Machine-learning estimates, not calculations

Task: estimate the ML-estimated HSE06 hybrid DFT result for a vacancy of Ga next to interstitial Ni in beta-Ga2O3 [C2/m] (remark: shallow levels aren't counted).
Answer: transition level above valence band (+2/+1) 0.74 eV